{"formula": "Heusler Pd2HfGa", "case": "(110) slab", "xc": "ML-DFT-r2SCAN", "work function [eV]": 4.2}
{"formula": "non-crystalline Hf0.54Y0.39Ti0.07O1.81", "xc": "ML-DFT-r2SCAN", "remark": "a learned potential made the glass", "static dielectric constant": 20}
{"formula": "Na2O", "sg": "Ibam", "case": "(011) surface", "xc": "ML-DFT-r2SCAN", "surface energy [J/m2]": 0.5}
{"formula": "amorphous Al49Hf28Sr20Si3 oxide", "xc": "ML-r2SCAN with HSE06's shift", "remark": "a learned potential made the glass; this method failed a lab check", "estimated Tauc gap [eV]": 5.8}
{"formula": "Ca2Ag3AcO6", "sg": "C2/m, no. 12", "xc": "ML-DFT-r2SCAN", "electronic permittivity": 5.4}
{"formula": "amorphous Cu53Ir27Hf20 oxide", "xc": "ML-r2SCAN+rVV10", "remark": "a learned potential made the glass", "density [g/cm³]": 7.9}
{"formula": "YMg7Ga4O9", "sg": "R-3m", "xc": "ML-DFT-r2SCAN", "plasma frequency [eV]": 3.5}
{"formula": "PtAuInS2", "sg": "Cmc2_1, no. 36", "case": "(130) slab", "xc": "ML-DFT-r2SCAN", "work function [eV]": 5.2}